Approximate values: calculated results with some random noise added.

Modelling the complex formed by a N-on-S substitution and a W-on-Mo substitution in 2H-MoS2 (P63/mmc) with approximate r2SCAN, one finds that the lowest calculated energy vs. the NN pair (charge -1, separation 4.61 Å) is about 0.21 eV.
Based on approximate r2SCAN, the pair binding energy (positive if bound) for (F_{O}-V_{Hf})^0 from F_{O}^+ + V_{Hf}^- for F on O's site next to a vacancy of Hf in monoclinic HfO2 (P21/c) (remark: the host may rearrange around F_O–v_Hf(0); the host may rearrange around v_Hf(-1)) is estimated at about 0.91 eV.
Estimated (5+/4+) level's depth below the conduction band minimum for the complex formed by a N-on-O substitution and a Si-on-Hf substitution in o-HfO2 (Pca21) (remark: N_O–Si_Hf(+5) has rearranged away from the named sites; N_O–Si_Hf(+5) may not be converged; N_O–Si_Hf(+4) has rearranged away from the named sites) (approximate HSE06): about 4.5 eV.
For reference, the approximate HSE06 (6+/4+) level relative to the valence band maximum for the complex formed by a N-on-O substitution and a Ta-on-Hf substitution in HfZrO4 (Pc, ordered mixed crystal) (remark: the host may rearrange around N_O–Ta_Hf(+6); N_O–Ta_Hf(+6) may not be converged) is about 0.86 eV.
The unrelaxed W_sep obtained with approximate r2SCAN for a crystalline Zr3AlC4/a-ZrO2 gate stack, with 2 interfacial O atoms per nm² (remark: a learned potential made the glass) is about 4.0 J m-2.
For AlP(110) on a SiC2N4(110) substrate, we find the approximate r²SCAN+rVV10 with HSE06 band edges valence band offset of the film with respect to the substrate to be about 1.12 eV.
Question: For interstitial P (P_{i}) diffusion in ordered crystalline InGaZnO4 (charge state +5) (remark: In r2SCAN a form with the displaced host atom further from the guest, or the host further rearranged, lies up to 0.3 eV below the lowest compact form), what is the upper bound on the 3D migration barrier in approximate r2SCAN? Answer: 4.58 eV.
In approximate r2SCAN, the ΔE_seg (Si0.75Ge0.25 bulk → interface) associated with N incorporated on Ge or Si sites at the boundary between the Si0.75Ge0.25 layer and the underlying Si(001) (1.69×10¹⁴/cm²) (remark: another sort of site lies lower; the alloy is an ordered stand-in; a nearly equal site gives another shift) is -0.07 eV.
The short answer is that the approximate r2SCAN unrelaxed W_sep for a crystalline V3YN4/a-ZrO2 gate stack, with 2 interfacial O atoms per nm² (remark: a learned potential made the glass) is 3.5 J m-2.
According to approximate dielectric-dependent hybrid + SOC, the conduction band offset of the second layer with respect to the first layer for the CaSnO3/K0.5Ag0.5Ta0.25Nb0.75O3 heterojunction on a (001) K0.5Ag0.5Ta0.25Nb0.75O3 substrate (remark: this method failed a lab check: barrier for electrons) equals -1.38 eV.
We consider the complex formed by a Pt substitutional and a S substitutional in diamond cubic Si, for which the approximate HSE06 (2+/+) level relative to the valence band maximum is about 0.0 eV.
Method: approximate HSE06; property: pair binding energy (positive if bound) for Fermi level in the middle of the gap; structure: Hf on In's site next to a vacancy of O in bixbyite In2O3 (Ia-3); value: about -0.56 eV.
Method: approximate r2SCAN; property: vacancy–solute binding energy (positive values indicate attraction); structure: vacancy-mediated Pt diffusion on the Al sublattice in fcc Al; value: about 0.2 eV.
As for the hydrogen interstitial at the interface between AlN and the GaN(0001) substrate (2.85×10¹⁴/cm²), the shift of the VBO and CBO (AlN − GaN) with approximate r2SCAN comes out at about -0.14 eV.
For PtGe2 deposited on ZnO(000-1) (remark: this method failed its lab check), approximate r²SCAN with HSE06 band edges gives the n-type SBH as about 0.6 eV.
The pair binding energy (positive if bound) for (C_{S}-V_{S})^0 from C_{S}^0 + V_{S}^0 for the complex formed by a C-on-S substitution and a vacancy on the S sublattice in molybdenite (MoS2) (P63/mmc), according to approximate HSE06, is 1.2 eV.
Checked the approximate r²SCAN with HSE06 band edges p-type SBH for Mo3S4 deposited on H-terminated diamond(110) (remark: this method failed its lab check) and got about 0.8 eV.
Our approximate r²SCAN (VASP, unrelaxed, k points: 2) estimate of the change in electron Schottky barrier height for sample 1 of the contact of amorphous Ti0.62(Si,Ge)0.38 on Si0.5Ge0.5 with Ge replaced by C at plane 2, site 2 (2 Ge and 2 Si neighbours) is about 0.04 eV.
